Surrogate-model predictions

{"compound": "Cu2ZnSiTe4(001) (I-42m)/IrAs3(100) (Im-3) interface", "method": "ML-predicted r2SCAN+rVV10", "work of separation per unit area [J/m^2]": 0.7}
{"compound": "Hf(0001) (P6_3/mmc)/ZrNi3(10-11) (P6_3/mmc) interface", "method": "ML-predicted r2SCAN+rVV10", "work of separation per unit area [J/m^2]": 5.21}
{"compound": "Fm-3m TaC(100) on Cmcm FeAl6(111)", "method": "ML-predicted r2SCAN+rVV10", "work of separation per unit area [J/m^2]": 1.88}
{"compound": "YNi2(100) (Fd-3m)/VP(10-10) (P6_3/mmc) interface", "method": "ML-predicted r2SCAN+rVV10", "work of separation per unit area [J/m^2]": 3.25}
{"compound": "Cu2GeTe3(010) (Imm2)/LiRhO2(10-14) (R-3m) interface", "method": "ML-predicted r2SCAN+rVV10", "remark": "this method failed a lab check: work of separation", "work of separation per unit area [J/m^2]": 0.73}
{"compound": "CaSe(100) (Fm-3m)/SnF3(100) (Fm-3m) interface", "method": "ML-predicted r2SCAN+rVV10", "work of separation per unit area [J/m^2]": 0.62}
{"compound": "LaPd3(100) (Pm-3m)/ThNi2(10-11) (P6/mmm) interface", "method": "ML-predicted r2SCAN+rVV10", "work of separation per unit area [J/m^2]": 3.44}
{"compound": "Be(10-11) (P6_3/mmc)/PdTe2(0001) (P-3m1) interface", "method": "ML-predicted r2SCAN+rVV10", "work of separation per unit area [J/m^2]": 1.23}